Estimated by a model fitted to DFT

film of Co (10-10) [P6_3/mmc] on Mo5Si3 (100) [I4/mcm] by estimated r²SCAN+rVV10 -> work per unit area to separate the interface into two free surfaces 4.22 J/m2
P63/mmc Lu(10-11) on Pbam Y4C5(100) by estimated r²SCAN+rVV10 -> work per unit area to separate the interface into two free surfaces 2.36 J/m2